At the ML-DFT (r2SCAN) level, Ta4N5 in I-4m2 shows an E_coh of 7.44 eV atom⁻¹.